| formula | space group | system | theory | formation enthalpy [eV] |
|---|---|---|---|---|
| BaPdGe | P213 | neutral Pd vacancy, Pd-rich | ML-r²SCAN | 2.0 |
| hexagonal La3AlC2 | #194 | neutral V_La, La-rich limit | ML-r²SCAN | 2.8 |
| tetragonal Ga2GeTe | #122 | neutral V_Ge, Ge-rich limit | ML-r²SCAN+rVV10 | 2.3 |
| monoclinic Sr2YBiSe5 | #8 | neutral V_Se, Se-rich limit | ML-r²SCAN+rVV10 | 2.7 |
| triclinic Ag2ZnSiOSe3 | #1 | neutral V_Ag, Ag-rich limit | ML-r²SCAN+rVV10 | 0.4 |
| orthorhombic Ba4Lu6Ag13 | #45 | neutral V_Ag, Ag-rich limit | ML-r²SCAN | 0.7 |
| monoclinic AgCdGaS3 | #8 | neutral V_S, S-rich limit | ML-r²SCAN+rVV10 | 2.0 |
| rhombohedral Mn7Ir8Al5 | #160 | neutral V_Mn, Mn-rich limit | ML-r²SCAN | 1.0 |
| hexagonal YMnTe | #194 | neutral V_Y, Y-rich limit | ML-r²SCAN | 1.6 |
| hexagonal Cu4Sn3Ge | #187 | neutral V_Ge, Ge-rich limit | ML-r²SCAN | 0.5 |
| Zn4CuAu | Fm-3m | neutral Au vacancy, Au-rich | ML-r²SCAN | 1.1 |
| LaPdO3 | R-3c | neutral O vacancy, O-rich | ML-r²SCAN+U | 2.0 |